Estimates, from a fitted model

compound | ML-estimated energy of formation [eV per atom]
NiAsH₃O₅ = -1.26
Sm₃Se₂Au = -1.65
Ag₈GeO₆ = -0.51
SrBe₃H₁₂Br₂O₉ = -1.69
Na2SnF6 (space group P-3m1) = -2.92
tellurium disulfide = 0.00
K₃WO₃N = -1.79
LuMo₂ = -0.03
Sn7Rh3 (space group Im-3m) = -0.41
CsAgS = -0.83
Sc0.3Mg0.7Al2Ni = -0.48
RhSeF = -1.07
KFe(WO₄)₂ = -2.12
Yb₅Ga₃ (space group P4/ncc, No. 130) = -0.50
Ba₂Nb₂V₄O₁₇ = -2.76
Ga₂SiO₅ = -2.61